Q: What does ML-r2SCAN meta-GGA give for Ba5As8 [C2/m, #12] (300 K)?
A: The isotopically pure lattice thermal conductivity is 0.9 W/(m K).

Q: What does ML-HSE06 + SOC give for AlAs/Al0.4375Ga0.5625As, coherently strained to (110)-oriented GaP (remark: this method failed a lab check)?
A: The electron barrier from the first layer into the second is 0.3 eV.

Task: estimate the ML-r2SCAN+rVV10 with HSE06 band edges result for Nb3B2 (100)/PbI2 (0001) (remark: this method failed a lab check).
Answer: electron barrier 0.2 eV

Task: estimate the ML-r2SCAN meta-GGA result for a (1 1 0)-oriented surface of Be3GePN5 [Pna21, #33].
Answer: surface energy 2.0 J/m²

Task: estimate the ML-r2SCAN+rVV10 result for a-B0.67Al0.33O0.766N0.49 (remark: a learned potential made the glass).
Answer: formation energy -2.0 eV/atom

Q: What does ML-HSE06 + SOC give for Al0.8125Ga0.1875As0.5Sb0.5/GaSb, coherently strained to (001)-oriented InP (remark: this method failed a lab check)?
A: The electron barrier from the first layer into the second is 0.0 eV.

Task: estimate the ML-r2SCAN+U result for the neutral Vac_Ga defect in GaMnCa2O5 [Ima2, #46] (Ga-rich growth conditions).
Answer: formation energy 5.2 eV

Q: What does ML-GGA-PBEsol give for Ru3Ir2Sn4Cu6Ti3Mg2 [C2, #5]?
A: The formation energy is -0.3 eV per atom.

Q: What does ML-r2SCAN+U give for Ti5Cr4SiO18 [C2/c, #15] (remark: without LO-TO splitting)?
A: The highest zone-center phonon frequency is 860 cm⁻¹.

Q: What does ML-HSE06 hybrid DFT give for the C_As defect in Hg3Cu6As4Se12 [R3, #146] (remark: further charges may be stable)?
A: The transition level above valence band (0/-1) is 0.1 eV.

Task: estimate the ML-r2SCAN meta-GGA result for ordered ScRu2Ga0.5Al0.5 [P4/mmm, #123].
Answer: predicted band gap 0.0 eV

Task: estimate the ML-r2SCAN+U result for NiFeRb4H10 [P4/mmm, #123].
Answer: shear modulus 11 GPa

Q: What does ML-HSE06 hybrid DFT give for the Mn_Ba defect in BaF2 [Fm-3m, #225] (remark: further charges may be stable)?
A: The transition level above valence band (+1/0) is 3.5 eV.

Q: What does ML-r2SCAN+rVV10 give for AgMg2GaS4 [I-4] (temperature: 300)?
A: The mean lattice thermal conductivity with one isotope of each element at 300 K by the Boltzmann equation in r2SCAN is 2.9 W/(m K).

Q: What does ML-r2SCAN and r2SCAN+rVV10 give for CaCdSeS [R3m, #160]?
A: The static dielectric constant is 10.

Task: estimate the ML-r2SCAN meta-GGA result for the (041) surface of TcGa2Sn [Cmce].
Answer: surface energy 1.2 J/m²